Surrogate-model predictions

Q: What does estimated HSE06 give for S_i in charge state -2 in 3C-SiC?
A: The activation energy for migration is 1.87 eV.